Surrogate-model predictions

formula, method, remark, interfacial work of separation [J/m²]
tungsten monoboride (001) [I4₁/amd]/titanium silicon carbide (10-12) [P6₃/mmc] stack, ML-estimated r²SCAN+rVV10, -, 4.2
I4/mmm Hf3Te2(001) on I-43d Sc4C3(100), ML-estimated r²SCAN+rVV10, this method failed a lab check: work of separation, 1.2
Fm-3m ZrC(100) on C2/m Sc2Si2O7(110), ML-estimated r²SCAN+rVV10, this method failed a lab check: work of separation, 1.5
potassium telluride (110) [Fm-3m]/Sr₃SiO(100) [Pnma] stack, ML-estimated r²SCAN+rVV10, -, 0.4
titanium nitride (001)/VSi-terminated trivanadium silicide (001) stack, ML-estimated r²SCAN+rVV10, "this method has passed no lab check, and failed one on pairs that react", 2.6
AuZn(111) [Pm-3m]/cadmium selenide (0001)B [P6₃mc] stack, ML-estimated r²SCAN+rVV10, this method failed a lab check: work of separation, 1.3
niobium carbide (100) [Fm-3m]/Co₂MnGa(100) [Fm-3m] stack, ML-estimated r²SCAN+rVV10, -, 3.3
YPt₂(100) [Fd-3m]/strontium hydride (100) [Pnma] stack, ML-estimated r²SCAN+rVV10, this method failed a lab check: work of separation, 1.8